Note: every value here is a machine-learned estimate of the named method's result; none was calculated or measured. Some random noise has been added.

ML-predicted HSE06 pair binding strength (energy by which the neutral pair lies below its separate neutral constituents) for the 1NN complex of the Nb-on-Ti substitution with substitutional Te on the O site in anatase TiO2: about -0.3 eV.
The short answer is that the ML-predicted r2SCAN interface segregation energy (lowest-energy interface site minus semiconductor bulk site) for F at an interstitial site at the interface that Si(001) forms with Ta2B (remark: an idealized interface) is -0.79 eV.
Evaluating the binding energy (neutral pair relative to its separate neutral parts, positive if bound) for one Nb atom in an interstitial position and substitutional Ni on the Si site on neighbouring sites in SiGe, ordered as zinc blende (the real alloy is random) with ML-predicted HSE06 gives 2.1 eV.
Based on ML-predicted r2SCAN, the film-substrate work of separation (including relaxation, with the impurity remaining on the surface where it is more stable) for a layer of Mo(110) on a substrate of Ni2Si(100) (Co2Si structure) with 1.3e15 Mg atoms per square centimetre sandwiched between them (remark: not checked against measurements) is estimated at 2.4 J/m².
Entry for the first-neighbour pair formed by interstitial Al and interstitial Cr in bulk 2H-MoS2 (remark: all defects neutral): ML-predicted HSE06 defect-pair binding energy = 0.9 eV.
Evaluating the interface segregation energy (referenced to the dopant inside the semiconductor, negative if the best interface site attracts it) for C at a site normally held by Ge in the interfacial region of YGa/Ge(001) (remark: an idealized interface) with ML-predicted r2SCAN gives -0.6 eV.
As for an interstitial Ru atom at the plane of contact between PdCu3 (relaxed from COD 5910109) and Si(110) (remark: an idealized interface), the interfacial segregation energy with ML-predicted r2SCAN comes out at -2.1 eV.
Question: For H at an interstitial site at the boundary between Si(111) and a film of TaCr2 (remark: an idealized interface), what is the segregation energy (final minus initial energy as the dopant leaves the semiconductor interior for the best interface site) in ML-predicted r2SCAN? Answer: -1.5 eV.
